BaAu10Cu2 (Fmmm), (012) surface
functional: ML-r2SCAN
work function: 4.30 eV

Hf4PtAg (P4/mmm), (101) surface
functional: ML-r2SCAN
work function: 3.72 eV

Ni3Ir (Pmmn, No. 59), (100) surface
functional: ML-r2SCAN
work function: 5.11 eV

La5Tl3 (I4/mcm), (100) surface
functional: ML-PBEsol
work function: 3.04 eV